Approximate values: calculated results with some random noise added.

In the approximate HSE06+SOC description of GaAs0.9375P0.0625/Al0.125Ga0.875As on GaAs0.9375P0.0625(001), the VBM of GaAs0.9375P0.0625 relative to Al0.125Ga0.875As is about -0.07 eV.
Approximate HSE06+SOC predicts the VBM of AlAs0.625P0.375 relative to Al0.8125Ga0.1875As for the AlAs1−xPx (x = 0.375)/AlxGa1−xAs (x = 0.8125) heterojunction on a (001) GaAs substrate to be -0.13 eV.
If you need the VBM of In0.5Al0.5P relative to Al0.6875Ga0.3125As for In0.5Al0.5P/Al0.6875Ga0.3125As on GaAs(001), approximate HSE06+SOC gives -0.4 eV.
For the LaYO3/BiInxY1−xO3 (x = 0.5) heterojunction on a (001) BiIn0.5Y0.5O3 substrate, the VBM of LaYO3 relative to BiIn0.5Y0.5O3 at the approximate dielectric-dependent hybrid+SOC level of theory is -0.80 eV.
Question: For PbTiO3/YGa0.5In0.5O3 on SrTiO3(001), what is the VBM of PbTiO3 relative to YGa0.5In0.5O3 in approximate dielectric-dependent hybrid+SOC? Answer: 1.25 eV.
Approximate HSE06+SOC VBM of In0.25Al0.75As0.125P0.875 relative to In0.0625Al0.9375P0.6875Sb0.3125 for the In0.25Al0.75As0.125P0.875/In0.0625Al0.9375P0.6875Sb0.3125 heterojunction on a (001) GaAs substrate: -0.81 eV.
With approximate HSE06+SOC, the VBM of Si0.8125Ge0.15625Sn0.03125 relative to Si for the Si0.8125Ge0.15625Sn0.03125/Si heterojunction on a (001) Si substrate is about 0.24 eV.
We consider the InxAl1−xAs (x = 0.3125)/AlxGa1−xAs (x = 0.3125) heterojunction on a (001) AlAs substrate, for which the approximate HSE06+SOC VBM of In0.3125Al0.6875As relative to Al0.3125Ga0.6875As is about 0.04 eV.
With the approximate HSE06+SOC functional, the VBM of In0.125Al0.875As0.6875Sb0.3125 relative to Al0.1875Ga0.8125As0.5625Sb0.4375 for the In0.125Al0.875As0.6875Sb0.3125/Al0.1875Ga0.8125As0.5625Sb0.4375 heterojunction on a (001) InP substrate works out to about -0.6 eV.
Applied to the AgNbO3/BaHfxTi1−xO3 (x = 0.5) heterojunction on a (001) KNbO3 substrate, approximate dielectric-dependent hybrid+SOC gives the VBM of AgNbO3 relative to BaHf0.5Ti0.5O3 as 0.97 eV.
Evaluating the VBM of In0.625Ga0.375Sb relative to InAs0.5Sb0.5 for the InxGa1−xSb (x = 0.625)/InAs1−xSbx (x = 0.5) heterojunction on a (001) In0.3125Ga0.6875Sb substrate with approximate HSE06+SOC gives 0.3 eV.
